Cu2MnSeO6 [P-1]
functional: ML-hybrid DFT (HSE06)
estimated band gap: 1.90 eV

film of amorphous La0.8Hf0.2O1.6 on GaN
functional: ML-r2SCAN with hybrid band edges
remark: a learned potential made the glass; this method failed a lab check
electron barrier: 1.79 eV

P63/mmc GaS(0001)/Fm-3m PtIn2(110)
functional: ML-r2SCAN+rVV10
remark: this method failed a lab check
work of separation: 0.32 J/m²

amorphous Cu60Al40 oxide
functional: ML-DFT (r2SCAN)
remark: a learned potential made the glass
static dielectric constant: 11.0

CsMoO3 [R-3, rhombohedral]
functional: ML-DFT (r2SCAN)
hole mass: 2.76 m_e

Cs3Te4V [Pnma, orthorhombic], (010) face, from the bulk band edges
functional: ML-r2SCAN+rVV10
ionization potential: 3.81 eV

Al5CuRh4 [P4/mmm, tetragonal]
functional: ML-DFT (r2SCAN)
formation energy: -0.98 eV per atom

Ga0.375In0.625As–In0.125Al0.8125Ga0.0625As heterointerface, strained to InP (001)
functional: ML-HSE06 with spin–orbit coupling
remark: this method failed a lab check
hole barrier from the first layer into the second: 0.34 eV

non-crystalline (Al2O3)0.29(ZnO)0.362(In2O3)0.159(SnO2)0.188
functional: ML-r2SCAN+rVV10
remark: a learned potential made the glass
formation energy: -2.30 eV/atom

V3Ga3O8 [I41md]
functional: ML-hybrid DFT (HSE06)
estimated band gap: 1.83 eV

BaCoF6 [P-1, triclinic]
functional: ML-r2SCAN+U and HSE06
static dielectric constant: 8.2

lanthanum scandate [P-62c, hexagonal]
functional: ML-hybrid DFT (HSE06)
estimated band gap: 5.11 eV

In7Mg3Se3Te12V [P21/m, monoclinic]
functional: ML-r2SCAN+rVV10
hole mass: 2.75 m_e

Ge4Hf5 [Pnma, orthorhombic], (021) face
functional: ML-DFT (r2SCAN)
work function: 4.06 eV

Ge0.90625Si0.09375–Zn0.8125Mg0.1875S0.5Se0.5 heterointerface, strained to InP (110)
functional: ML-HSE06 with spin–orbit coupling
remark: this method failed a lab check
electron barrier from the first layer into the second: 0.33 eV

BaGe0.25Hf0.75O3–Y0.5Bi0.5Al0.25Lu0.75O3 heterointerface, strained to SrTiO3 (001)
functional: an ML model of a dielectric-dependent hybrid with spin–orbit coupling
remark: this method failed a lab check
electron barrier from the first layer into the second: -0.32 eV

Ba2N3Ta [P21, monoclinic]
functional: ML-DFT (r2SCAN)
estimated band gap: 2.56 eV

As4InNaSi2 [I-4, tetragonal]
functional: ML-r2SCANh
electronic permittivity: 9.9

Ta/GaN(000-1) Schottky contact
functional: ML-DFT (r2SCAN)
interface energy: -0.26 J/m²

Mn impurity in Cu at T = 500 K
functional: ML-DFT (r2SCAN)
free energy of segregation to grain boundaries: -0.24 eV

Fe3O7 [C2/c, monoclinic]
functional: ML-r2SCAN+U and HSE06
electronic permittivity: 7.78

amorphous Nb90Ta10 oxide
functional: ML-DFT (r2SCAN)
remark: a learned potential made the glass
static dielectric constant: 24.2

MoIrSc [F-43m]
functional: ML-r2SCAN+rVV10
shear modulus: 72 GPa

AgAl5Y [P4/mmm, tetragonal]
functional: ML-DFT (r2SCAN)
plasma energy in r2SCAN: 5.51 eV

Cu(110) contact to ML arsenene
functional: ML-r2SCAN+rVV10
unrelaxed work of separation: 1.26 J/m²

F-43m InSb(111)A/P63/mmc Zr2N2S(0001) junction
functional: ML-r2SCAN+rVV10 with HSE06 band edges
valence offset (film less substrate): 1.41 eV

O4Si3 [P42/mbc, tetragonal], V_{O} center
functional: ML-DD-RSH-CAM
remark: further charges may be stable
transition level above valence band (0/-1): 4.05 eV

Ti2VGa3 [Cmcm]
functional: ML-DFT (r2SCAN)
bulk modulus: 127 GPa

langbeinite (sulfate of potash magnesia), (100) face
functional: ML-DFT (r2SCAN)
ionization potential: 6.55 eV

PbWO4(001)–Ag(111) interface
functional: ML-r2SCAN+rVV10
remark: this method failed a lab check
work of separation: 0.53 J/m²

C3S2Ta2 [C2/m, monoclinic], (001) face
functional: an ML model of the study of adsorption in HSE06 (starting from r2SCAN's structures)
adsorption energy of F by HSE06: 0.24 eV

S impurity in Cu at T = 400 K
functional: ML-DFT (r2SCAN)
free energy of segregation to grain boundaries: -1.04 eV